trigonal Y3As2Te(01-14) surface in P-3m1 by ML-r²SCAN+rVV10 => surface energy 0.82 J/m2
monoclinic Zr5Ca2N8(112) surface in Cm by ML-r2SCAN => surface energy 1.32 J/m2